Q: What does ML-r2SCAN+rVV10 with HSE06 band edges give for Cmm2 V2MoO8(010) on Fm-3m KF(100)?
A: The valence band step from KF to V₂MoO₈ is 0.80 eV.

Task: estimate the ML-r2SCAN result for Be solute in Cu at 600 K.
Answer: Gibbs free energy of grain boundary segregation -0.40 eV

Q: What does ML-r2SCAN+rVV10 with HSE06 band edges give for tetragonal FePt (101) on a monoclinic Nb₂O₅ (111) substrate (remark: this method failed a lab check)?
A: The ΦBn is 0.53 eV.

Q: What does ML-HSE06 give for the point defect V_N in monoclinic BaMnTaN₃ [P2₁] (remark: further charges may be stable)?
A: The acceptor ionization energy (-/0) is 2.40 eV.